Surrogate-model predictions

Crystal & Method & Remark & W_sep [J/m2] \\
\hline
rhombohedral MgCO3(10-14)/orthorhombic Ag2SiO3(001) stack & ML-r²SCAN+rVV10 & - & 0.8 \\
Pnma Cr3C2(001) on Fdd2 Ag2O3(110) & ML-r²SCAN+rVV10 & this method failed a lab check: work of separation & 6.3 \\
Cmcm YSi(010) on Pm-3m YPt3(110) & ML-r²SCAN+rVV10 & - & 4.5 \\
Fm-3m Cs2SnCl6(111) on Pna21 CdP2(100) & ML-r²SCAN+rVV10 & - & 0.3 \\